Estimated by a model fitted to DFT

Within surrogate HSE06, Se on the P sublattice paired with one Sc atom in place of a host Ga atom at nearest-neighbour distance in zinc-blende GaP is found to have a defect-pair binding energy for Sc_Ga(0) + Se_P(+1) → Sc_Ga–Se_P(+1) of 0.15 eV.
Within ML-HSE06, a nearest-neighbor pair of a Li atom at an interstitial site and interstitial Co in cubic GaAs is found to have a fixed-charge binding energy for Co_i(+1) + Li_i(+1) + 2 e⁻ → Co_i–Li_i(0) of -0.05 eV.
A complex of one Li atom in an interstitial position and substitutional P on the Hf site at nearest-neighbour separation in monoclinic HfO2 was studied in ML-HSE06, where its neutral-state association energy equals 2.56 eV.
Substitutional Li on the Al sublattice beside As in place of one O atom in alpha-Al2O3 (space group R-3c) was studied in ML-estimated HSE06, where its reaction energy gain for As_O(-1) + Li_Al(-2) → As_O–Li_Al(-3) equals -0.8 eV.